Surrogate-model predictions

1. yttrium(0001) on a B-terminated aluminium diboride-structured titanium diboride (0001) substrate: ML-predicted r2SCAN+rVV10 (remark: this method has passed no lab check, and failed one on pairs that react) work of separation W_sep 5.2 J/m2
2. Pnma Nb2C(100) on Cmce Ga(001): ML-predicted r2SCAN+rVV10 work of separation W_sep 3.4 J/m2
3. aluminum tantalate (010)/silicon carbide (110) [F-43m] junction: ML-predicted r2SCAN+rVV10 work of separation W_sep 1.8 J/m2
4. niobium monoboride (111)/palladium monogermanide (011) junction: ML-predicted r2SCAN+rVV10 work of separation W_sep 3 J/m2
5. titanium disilicide (111) [Fddd]/zirconium molybdate (20-1) junction: ML-predicted r2SCAN+rVV10 (remark: this method failed a lab check: work of separation) work of separation W_sep 0.9 J/m2
6. Cu3Sn(001)/titanium aluminum carbide 312 (0001) junction: ML-predicted r2SCAN+rVV10 work of separation W_sep 3.5 J/m2
7. YGe(001)/RuGa2(001) junction: ML-predicted r2SCAN+rVV10 (remark: this method failed a lab check: work of separation) work of separation W_sep 2.3 J/m2
8. diplatinum silicide (101)/strontium chloride (110) junction: ML-predicted r2SCAN+rVV10 (remark: this method failed a lab check: work of separation) work of separation W_sep 0.6 J/m2
9. lead(111) on an anti-CdI2-structured diniobium carbide (0001) substrate: ML-predicted r2SCAN+rVV10 (remark: this method has passed no lab check, and failed one on pairs that react) work of separation W_sep 2.7 J/m2
10. aluminum antimonide (111)B/cubic carbon(111) junction: ML-predicted r2SCAN+rVV10 work of separation W_sep 3.3 J/m2
11. La(111) on PdCoO2(01−12) (delafossite structure): ML-predicted r2SCAN+rVV10 (remark: this method has passed no lab check, and failed one on pairs that react) work of separation W_sep 3.3 J/m2
12. P63/mmc AgCoO2(10-10) on I4/mmm Ca2ZnN2(001): ML-predicted r2SCAN+rVV10 work of separation W_sep 0.9 J/m2